# Learned estimates of DFT results for real and hypothetical materials

compound & symmetry & system & functional & remark & result \\
\hline
a-Nb0.8Ti0.2O2.4/Ge insulator-semiconductor interface & - & - & ML-r2SCAN with hybrid band edges & a learned potential made the glass; this method failed a lab check & electron tunneling barrier 1.04 eV \\
LaErO3 & No. 62 & - & ML-r2SCAN meta-GGA & - & εs 34.9 \\
AlAs1−xSbx (x = 0.9375)/AlP1−xSbx (x = 0.875) heterojunction, (110) orientation, at the in-plane lattice constant of InAs & - & - & ML-HSE06 + SOC & this method failed a lab check & valence band offset of the first layer with respect to the second layer 0.07 eV \\
ordered AlAs0.5Sb0.5 (0 0 1) surface & No. 122 & from the bulk band edges & ML-HSE06 hybrid DFT & - & VBM depth below vacuum 5.58 eV \\
Y2Ge3P4 & No. 113 & - & ML-HSE06 hybrid DFT & - & formation energy per atom -0.68 eV atom⁻¹ \\
melt-quenched amorphous As-Se-Te-Ga (35 at.% Se, 10 at.% Te and 9 at.% Ga, balance As) & - & - & ML-r2SCAN+D3 & a learned potential made the glass & formation energy -0.07 eV atom⁻¹ \\
La6UO12 & No. 148 & La interstitial, under the most favorable growth conditions for the defect & ML-r2SCAN with HSE06 band edges & further charges may be stable & defect formation enthalpy with the Fermi energy at midgap 1.09 eV \\
Cr3GaC & No. 221 & - & ML-DFT (PBEsol) & - & intrinsic resistivity at 300 K 73 uOhm cm \\
Ni3Ga2Al2 & R-3m & - & ML-r2SCAN meta-GGA & - & incompressibility 147 GPa \\
ScTi2Ge4 & No. 139 & vacancy-mediated Ge self-diffusion, path: the easiest & ML-r2SCAN on a learned potential's paths & - & migration barrier 0.44 eV \\
CoMnSn2O6 & R3 & - & ML-r2SCAN meta-GGA & - & predicted bandgap energy 0.49 eV \\
Dy6WO12 & No. 148 & - & ML-r2SCAN meta-GGA & - & formation energy per atom -3.67 eV atom⁻¹ \\
Rb2CaMgBi2 & No. 26 & - & ML-r2SCAN+rVV10 & - & hole effective mass mp* 0.74 m0 \\
Ir(111) on Ga2O3(0001) (corundum structure) & - & - & ML-r2SCAN+rVV10 with HSE06 band edges & - & electron Schottky barrier 2.37 eV \\
Ru2TaO6 & No. 136 & - & ML-r2SCAN meta-GGA & - & Drude plasma energy ħΩ_p 1.16 eV \\
a-Al2O3 with a crystalline MoSc metal gate & - & - & ML-r2SCAN meta-GGA & a learned potential made the glass; this method failed a lab check & Φm,eff 3.47 eV \\
Ti3C2Cl2/monolayer MoSe2 & - & - & ML-r2SCAN+rVV10 with HSE06 band edges & this method failed a lab check & electron Schottky barrier 0.82 eV \\
CuAu (101)/YTaO4 (010) interface & - & - & ML-r2SCAN+rVV10 with HSE06 band edges & - & electron Schottky barrier 1.46 eV \\
amorphous Sb32S16Te52 & - & - & ML-r2SCAN+rVV10 & a learned potential made the glass & elastic modulus 20.1 GPa \\
Ba2La2SnAs4O12 (10-12) surface & No. 164 & - & ML-r2SCAN meta-GGA & - & surface energy 0.39 J/m2 \\
Sr2BN2F & Pnma & N vacancy & ML-DD-RSH-CAM & further charges may be stable & (+/0) defect level above the top of the valence band 4.10 eV \\
melt-quenched amorphous HfAlON (23.4 at.% Hf, 14.4 at.% Al, 49.8 at.% O and 12.4 at.% N) & - & - & ML-r2SCAN with HSE06's shift & a learned potential made the glass; this method failed a lab check & predicted optical band gap Eg from the Tauc plot 4.18 eV \\
Nb2SiTe4 homobilayer & - & - & ML-r2SCAN+rVV10 & this method failed a lab check & separation energy per unit area 0.327 J/m2 \\
ZnGe(PO4)2 (1 1 -2) surface & No. 12 & - & ML-r2SCAN meta-GGA & - & surface energy 0.64 J/m2 \\